Neural-network predictions for materials that may not exist (not first-principles results):

When the (111) surface of ScRh3 [Pm-3m] is calculated with ML-DFT-r2SCAN, the adsorption energy of OOH by r2SCAN is 2.40 eV.
When Cs9Al2BiO12 [P-1] is calculated with ML-DFT-r2SCAN, the mean linear thermal expansion at 300 K is 22.4 ppm/K.
We ran ML-DFT-r2SCAN on a (100) slab of Rb<sub>2</sub>MgCl<sub>4</sub> (rubidium magnesium chloride) [Pnma, orthorhombic] and found that its surface energy is 0.18 J/m2.
When a (100) slab of Li<sub>3</sub>Nb<sub>8</sub>Ag<sub>21</sub>Se<sub>32</sub> (lithium niobium silver selenide) [P-43m, cubic] is calculated with ML-DFT-r2SCAN, the ionization energy is 4.54 eV.
When As4BaCo2CsIr2 [P-4m2, tetragonal] is calculated with ML-DFT-r2SCAN, the bulk modulus is 64 GPa.
When Pb<sub>2</sub>OClF (111) [Cmme] grown on BaZnOS (010) [Cmcm] is calculated with ML-r2SCAN+rVV10 with HSE06 band edges, the valence offset (film less substrate) is -0.62 eV.
We ran ML-r2SCAN+rVV10 on ordered CaTe<sub>0.5</sub>Se<sub>0.5</sub> [Fd-3m, cubic] and found that its shear modulus is 30.7 GPa.
We ran an ML model of a learned potential on Al<sub>0.5</sub>Si<sub>0.45</sub>Ti<sub>0.05</sub>O<sub>0.93</sub>N<sub>0.55</sub> glass and found that its density is 2.86 g/cm³.
We ran ML-DFT-r2SCAN on Co2NiInC [P4/mmm] and found that its formation energy is 0.08 eV/atom.
We ran ML-r2SCAN+rVV10 with HSE06 band edges on P-62m Yb3Si5(10-10) on C2/c Nb2O5(100) (remark: this method failed a lab check) and found that its electron barrier is 0.28 eV.
When CaGa2 [Cmmm] is calculated with ML-PBEsol+SOC, the phonon-limited resistivity at 300 K is 27.1 μΩ cm.
We ran ML-DFT-r2SCAN on Cr in hcp Co at 850 K and found that its free energy of segregation to grain boundaries is -0.17 eV.